Estimates, from a fitted model

ML-estimated highest phonon frequency [cm⁻¹]:
In₀.₉Ga₀.₁P, 340
VFeWO₇, 1012
RbCuF₃ (space group No. 179), 492
K₃Li₃In₂F₁₂ (space group No. 230), 590
LuSr2O5, 749
NdScTe₃, 214
BaMgAg2As2O8, 870
SrMgGe₂O₆, 890